Formula  Space group  Method  Remark  Estimated energy band gap [eV]
Ba₂Gd₂Si₄O₁₃  C2/c  ML-HSE06 hybrid DFT  -  6.69
Li₃TiGa₆OF₁₉  P2₁/c  ML-HSE06 hybrid DFT  -  2.84
BaYIO₆  P3̄1c  ML-HSE06 hybrid DFT  -  4.47
V3SbO10  P-1  ML-HSE06 hybrid DFT  -  2.80
LiNd₃H₆Se₅  Pc  ML-HSE06 hybrid DFT  4f levels left out  2.46
Na₂MgZr₂Se₆  C2/m  ML-HSE06 hybrid DFT  -  1.82
Ca₇VBiPdO₁₃  P1̄  ML-HSE06 hybrid DFT  -  2.11
CsGa(NH2)4  Cmcm  ML-HSE06 hybrid DFT  -  4.27
La₈O₈Te₃Se  P4/mmm  ML-HSE06 hybrid DFT  -  2.60
Zn₃Sn₂P₂S₄N₄  P2₁  ML-DD-r2SCANH with spin-orbit coupling  -  2.88
LiSr₃AlSb₂S₂  P2₁/c  ML-DD-r2SCANH with spin-orbit coupling  -  1.72
Al4Fe2CoNi2Rh3  I-42d  ML-HSE06 hybrid DFT  -  0.00
RbTlCoCl₄  P2₁/m  ML-HSE06 hybrid DFT  -  4.39
SrCd2O3  Cmcm  ML-HSE06 hybrid DFT  -  1.78
La₃AsSe₃  R3c  ML-DD-r2SCANH with spin-orbit coupling  -  1.53
AuIn3Si2Pd8  R3m  ML-HSE06 hybrid DFT  -  0.00